Please note that all values here are machine-learned estimates of the indicated method's results, not actual calculations or measurements. Some random noise has been added.

The predicted interfacial work of separation (both surfaces relaxed, impurity retained by the one that binds it more strongly) for the Bi(0001)/TaN-ended TaN(10-11) (tungsten carbide structure) boundary decorated with an amount of B equivalent to 0.83 ML (remark: this method has passed no lab check, and failed one on pairs that react), using ML-predicted r2SCAN+rVV10, is 1.08 J/m2.
Our ML-predicted HSE06 estimate of the binding energy (separated minus paired, all defects neutral) for the nearest-neighbour pair of substitutional Bi on the N site and the O-on-N substitution in BN (P63/mmc) is 0.1 eV.
The ML-predicted r2SCAN data give the bulk-to-interface segregation energy for one Na atom in an interstitial position located at the Ge(111)/Ni2Si boundary (remark: an idealized interface) as -1.5 eV.
Here the relaxed separation work for an interface holding 2.8 atoms/nm² of N between W(110) and AlF3(01-12) (rhombohedral trifluoride structure) (remark: this method failed a lab check: a work of adhesion's change between two substrates) is given by ML-predicted r2SCAN+rVV10 as about 1.0 J/m².
With exchange and correlation described by ML-predicted HSE06, the complex binding energy (sum of the two neutral formation energies minus that of the neutral pair) for substitutional S on the Si site directly beside a substitutional Cr atom in silicon is 2.8 eV.
Going by ML-predicted HSE06, the defect-pair binding energy (all species neutral, positive for attraction) for H substituting for Ge directly beside the Nb_i defect in SiGe (F-43m) should be 2.7 eV.
